# A fitted model's guesses for materials that may not exist

crystal	symmetry	system	method	remark	result
rhombohedral KZnGa<sub>3</sub>P<sub>4</sub>	R3m	potassium monovacancy, at the defect's most favorable μ limit	ML-r2SCAN with HSE06 band edges	further charges may be stable	midgap formation energy -0.1 eV
Na2Mo3S4	P-1	O on S's site	an ML model of the study of a defect (r2SCAN, against HSE06's band edges, with one trapped carrier's self-interaction removed)	further charges may be stable	defect formation enthalpy at mid-gap E<sub>F</sub> under the growth conditions most favourable to the defect 0.8 eV
cubic Cd<sub>7</sub>ZnTe<sub>8</sub>	F-43m	aluminum at the zinc position, at the defect's most favorable μ limit	ML-r2SCAN+rVV10 with HSE06 band edges	further charges may be stable	midgap formation energy -0.2 eV
hexagonal Ba<sub>3</sub>O<sub>2</sub>(O<sub>2</sub>)	P6<sub>3</sub>/mmc	lanthanum at the barium position, at the defect's most favorable μ limit	ML-r2SCAN with HSE06 band edges	further charges may be stable	midgap formation energy -0.6 eV
monoclinic NbON	C2/m	oxygen on the nitrogen site, at the defect's most favorable μ limit	ML-r2SCAN with HSE06 band edges	further charges may be stable	midgap formation energy -0.8 eV
orthorhombic Li<sub>2</sub>CdCu<sub>2</sub>SnTe<sub>2</sub>	Fmm2	manganese at the tin position, at the defect's most favorable μ limit	ML-r2SCAN with HSE06 band edges	further charges may be stable	midgap formation energy 0.7 eV
K4CdAsP	P21/m	Cd on As's site, in the growth that favours it most	ML-r2SCAN with HSE06 band edges	further charges may be stable	midgap formation energy 1.0 eV
tetragonal AgHg<sub>2</sub>InTe<sub>4</sub>	I-42m	tin at the indium position, at the defect's most favorable μ limit	ML-r2SCAN+rVV10 with HSE06 band edges	further charges may be stable	midgap formation energy 0.1 eV
monoclinic Cu<sub>2</sub>ZnSiSe<sub>2</sub>S<sub>2</sub>	C2	magnesium at the copper position	an ML model of the study of a defect (r2SCAN, against HSE06's band edges)	further charges may be stable	defect formation enthalpy at mid-gap E<sub>F</sub> under the growth conditions most favourable to the defect 1.1 eV
Cu2WS4	I-42m	Er on S's site, in the growth that favours it most	ML-r2SCAN+rVV10 with HSE06 band edges	further charges may be stable	midgap formation energy 5.3 eV
orthorhombic SnS	Pnma	native tin interstitial, at the defect's most favorable μ limit	ML-r2SCAN+rVV10 with HSE06 band edges	further charges may be stable	midgap formation energy 2.5 eV
monoclinic Mg<sub>2</sub>Te<sub>2</sub>O<sub>7</sub>	Cm	sodium interstitial	an ML model of the study of a defect (r2SCAN, against HSE06's band edges)	further charges may be stable	defect formation enthalpy at mid-gap E<sub>F</sub> under the growth conditions most favourable to the defect 1.1 eV
rhombohedral HgGaO<sub>2</sub>	R-3m	gallium on the mercury site, at the defect's most favorable μ limit	ML-r2SCAN with HSE06 band edges	further charges may be stable	midgap formation energy 2.3 eV
tetragonal La<sub>2</sub>Ag<sub>2</sub>O<sub>2</sub>TeSe	P4mm	hydrogen interstitial, at the defect's most favorable μ limit	ML-r2SCAN with HSE06 band edges	further charges may be stable	midgap formation energy 1.9 eV
triclinic LaY<sub>2</sub>AlIn<sub>2</sub>Te<sub>9</sub>	P1	tellurium on the indium site, at the defect's most favorable μ limit	ML-r2SCAN+rVV10 with HSE06 band edges	further charges may be stable	midgap formation energy 1.3 eV
Fr2Ca7C7O23	P21/c	F on O's site, in the growth that favours it most	ML-r2SCAN with HSE06 band edges	further charges may be stable	midgap formation energy 2.0 eV
Cu2ZnGeS4	Pmn21	Pm on Cu's site, in the growth that favours it most	ML-r2SCAN with HSE06 band edges	further charges may be stable	midgap formation energy 3.3 eV
Zn5Se4Te	R3m	Se on Zn's site, in the growth that favours it most	ML-r2SCAN with HSE06 band edges	further charges may be stable	midgap formation energy 2.4 eV
Ba3Dy4Er2Se12	C2/m	Ba on Dy's site, in the growth that favours it most	ML-r2SCAN with HSE06 band edges	further charges may be stable	midgap formation energy 1.0 eV
hexagonal LiBa<sub>2</sub>CuP<sub>2</sub>	P-6m2	lithium monovacancy, at the defect's most favorable μ limit	ML-r2SCAN with HSE06 band edges	further charges may be stable	midgap formation energy 0.3 eV
orthorhombic Sr<sub>2</sub>In<sub>2</sub>O<sub>5</sub>	Ima2	chlorine at the oxygen position, at the defect's most favorable μ limit	ML-r2SCAN with HSE06 band edges	further charges may be stable	midgap formation energy 0.9 eV
tetragonal Mg<sub>2</sub>Cd<sub>3</sub>S<sub>5</sub>	I-4m2	magnesium monovacancy, at the defect's most favorable μ limit	ML-r2SCAN+rVV10 with HSE06 band edges	further charges may be stable	midgap formation energy 2.1 eV
monoclinic Zr<sub>3</sub>V<sub>2</sub>WO<sub>14</sub>	C2/c	nitrogen at the oxygen position, at the defect's most favorable μ limit	ML-r2SCAN with HSE06 band edges	further charges may be stable	midgap formation energy 3.7 eV
cubic Si	Fd-3m	substitutional aluminum dopant, at the defect's most favorable μ limit	ML-r2SCAN with HSE06 band edges	further charges may be stable	midgap formation energy 0.8 eV
orthorhombic Y<sub>2</sub>ZnS<sub>4</sub>	Pnma	fluorine at the sulfur position, at the defect's most favorable μ limit	ML-r2SCAN with HSE06 band edges	further charges may be stable	midgap formation energy 0.5 eV
Ge3N4	P31c	Al on Ge's site	an ML model of the study of a defect (r2SCAN, against HSE06's band edges, with one trapped carrier's self-interaction removed)	further charges may be stable	defect formation enthalpy at mid-gap E<sub>F</sub> under the growth conditions most favourable to the defect 0.6 eV
CuBe2AlSe4	I-4	F on Al's site, in the growth that favours it most	ML-r2SCAN with HSE06 band edges	further charges may be stable	midgap formation energy 1.9 eV
tetragonal MgBeSn<sub>2</sub>As<sub>4</sub>	I-4	oxygen at the arsenic position, at the defect's most favorable μ limit	ML-r2SCAN+rVV10 with HSE06 band edges	further charges may be stable	midgap formation energy 3.2 eV
orthorhombic Cu<sub>2</sub>ZnSiS<sub>4</sub>	-	thulium at the copper position, at the defect's most favorable μ limit	ML-r2SCAN with HSE06 band edges	further charges may be stable	midgap formation energy 3.7 eV
Li3SbS4	I-42m	Ni on Li's site, in the growth that favours it most	ML-r2SCAN with HSE06 band edges	further charges may be stable	midgap formation energy 0.7 eV
hexagonal In<sub>4</sub>AsP<sub>3</sub>	P6<sub>3</sub>mc	hydrogen interstitial	an ML model of the study of a defect (r2SCAN+rVV10, against HSE06's band edges)	further charges may be stable	defect formation enthalpy at mid-gap E<sub>F</sub> under the growth conditions most favourable to the defect 1.6 eV
trigonal TiS<sub>2</sub>	P-3m1	copper interstitial, at the defect's most favorable μ limit	ML-r2SCAN+rVV10 with HSE06 band edges	further charges may be stable	midgap formation energy 0.1 eV